formula & symmetry & case & functional & result \\
\hline
Bi₃Ga₄In₈Li₃S₂₄ & R3m & at a temperature of 300 K & ML-r2SCAN & isotope-pure lattice thermal conductivity (LTC) 1.68 W/(m·K) \\
AlMgMo₃NaO₁₂ & Pna2₁ & temperature: 300 & ML-r2SCAN & isotopically pure average lattice thermal conductivity at 300 K (r2SCAN, BTE) 0.92 W/(m·K) \\
ordered Mg₀.₂Zn₀.₈Te & P3m1 & - & ML-r2SCAN & isotopically pure average lattice thermal conductivity at 300 K (r2SCAN, BTE) 11.4 W/(m·K) \\
Mg₂N₄ScTa & P2/m & at a temperature of 300 K & ML-r2SCAN & isotope-pure lattice thermal conductivity (LTC) 11.5 W/(m·K) \\
ordered InTe₀.₅Se₂.₅ & P2₁2₁2 & at a temperature of 300 K & ML-r2SCAN & isotope-pure lattice thermal conductivity (LTC) 0.86 W/(m·K) \\
Ac₂BaSe₄ & Pnma & at a temperature of 300 K & ML-r²SCAN+rVV10 & isotope-pure lattice thermal conductivity (LTC) 1.28 W/(m·K) \\
Ac₂AlO₆Tl & R-3 & at a temperature of 300 K & ML-r²SCAN+U & isotope-pure lattice thermal conductivity (LTC) 1.88 W/(m·K) \\
Co2Fe4O9 & C2/m & - & ML-r2SCAN & isotopically pure average lattice thermal conductivity at 300 K (r2SCAN, BTE) 17.8 W/(m·K) \\